Estimated by a model fitted to DFT

germanium, Se atom at an interstitial site [+2] by surrogate r2SCAN -> rate-limiting migration barrier 1.31 eV
wurtzite BeO, complex of substitutional Cu on the Be sublattice and W on the Be site by estimated HSE06 (remark: shallow levels aren't counted) -> E_C − ε(+2/+1) 6.91 eV
alpha-SnO (P4/nmm), N substituting for O next to N in place of one O atom by ML-HSE06 (remark: shallow levels aren't counted) -> ε(-1/-2) − E_V 0.41 eV
β-Ga2O3, complex of B substituting for Ga and Cd in place of one Ga atom by ML-HSE06 (remark: shallow levels aren't counted) -> +2/+1 thermodynamic level (from VBM) 0.25 eV
monoclinic HfO2 (P21/c), Li on the Hf sublattice and substitutional Al on the Hf site on neighbouring sites by surrogate HSE06 -> reaction energy gain for Al_Hf(-1) + Li_Hf(-3) → Al_Hf–Li_Hf(-4) -0.17 eV
beta-Si3N4 (P63/m), nearest-neighbour pair of one Zr atom in place of a host Si atom and an interstitial Fe atom by surrogate HSE06 (remark: shallow levels aren't counted) -> +1/0 level relative to the VBM 2.91 eV
zinc-blende BAs, Mo interstitial with charge +2 by ML-r2SCAN -> migration energy 2.44 eV
zinc-blende InP (F-43m), B on In's site next to a vacancy of In by ML-predicted HSE06 (remark: shallow levels aren't counted) -> transition level above valence band (0/-1) 0.58 eV
hexagonal BN, V_B-Cr_i complex by surrogate HSE06 -> pair binding energy for a Fermi level at the conduction band's bottom 4.26 eV
In0.5Ga0.5As, with In and Ga in alternate (001) planes (the real alloy is mostly random), substitutional Cd on the In sublattice next to Na replacing an In atom by ML-HSE06 -> pair binding energy (Cd_In(-1) + Na_In(-2) → Cd_In–Na_In(-3)) -0.6 eV
SiGe, ordered as zinc blende (the real alloy is random), nearest-neighbour pair of the Cr interstitial and one Be atom in an interstitial position by estimated HSE06 -> binding energy, neutral complex from neutral partners 0.78 eV
diamond cubic Si (Fd-3m), S on Si's site next to interstitial vanadium (V, which isn't a vacancy) by ML-predicted HSE06 (remark: shallow levels aren't counted) -> (0/+) defect level above the top of the valence band 0.92 eV
Hf0.5Zr0.5O2 in hafnia's polar orthorhombic form, with Hf and Zr in alternate (001) planes, Ge_Zr-Na_Hf complex by estimated HSE06 (remark: shallow levels aren't counted) -> transition level above valence band (0/-1) 1.07 eV
SiC, Be on interstitial sites, q = 0, 3C by ML-predicted r2SCAN -> energy barrier for diffusion (excluding formation) 1.59 eV
rutile TiO2, Te_int in charge state +2 by surrogate r2SCAN -> migration energy 1.25 eV
monoclinic ZrO2 (P21/c), complex of an Ag_Zr substitution and silicon substituting for zirconium by ML-estimated HSE06 (remark: shallow levels aren't counted) -> transition level above valence band (-2/-3) 2 eV
GaP (F-43m), interstitially diffusing As in charge state -1, zinc-blende by ML-r2SCAN -> rate-limiting migration barrier 0.82 eV
zinc-blende ZnSe, In(Zn) diffusing via V(Zn) [-1] by ML-estimated HSE06 -> migration energy 1.59 eV
sapphire (Al2O3), Na atom occupying an Al site next to P on the Al site by ML-estimated HSE06 -> binding energy of the neutral pair 9.26 eV
2H-AlN, P at a site normally held by N with a single Ta atom replacing Al as its nearest neighbour by ML-HSE06 -> neutral complex dissociation energy 0.62 eV
wurtzite GaN, complex of Sr at a site normally held by Ga and the Mg-on-Ga substitution at nearest-neighbour separation by ML-predicted HSE06 -> binding energy (positive if they attract) (between neutral defects) 0.84 eV
cubic Y2O3 (Ia-3), Ti on Y's site next to Ti on Y's site by ML-estimated HSE06 -> binding energy (positive if they attract) (Ti_Y(-1) + Ti_Y(0) → Ti_Y–Ti_Y(-1)) 0.45 eV
cubic Sc2O3, Be_Sc substitution next to a Zn atom occupying a Sc site by ML-predicted HSE06 -> binding energy for E_F pinned at mid-gap 0.05 eV
hafnon, HfSiO4, Mg on Si's site next to Y on Si's site by estimated HSE06 -> binding energy (positive if they attract) (between neutral defects) 1.07 eV